Surrogate-model predictions

wurtzite AlN, C_N-Fe_Al complex
functional: ML-predicted HSE06
binding energy (positive if they attract) (C_N(+1) + Fe_Al(0) → C_N–Fe_Al(+1)): 0.87 eV

SiGe, ordered as zinc blende (the real alloy is random), complex of lithium substituting for silicon and magnesium replacing a germanium atom
functional: ML-predicted HSE06
binding energy (positive if they attract) (Li_Si(0) + Mg_Ge(-2) → Li_Si–Mg_Ge(-2)): 0.87 eV

α-Al2O3, Fe on Al's site next to Lu on Al's site
functional: ML-HSE06
energy lowering upon pairing, Fe_Al(0) + Lu_Al(0) → Fe_Al–Lu_Al(0): 0.16 eV

wurtzite GaN in P63mc, interstitial Ga next to interstitial H
functional: estimated HSE06
binding energy associated with Ga_i(+1) + H_i(-1) → Ga_i–H_i(0): 1.77 eV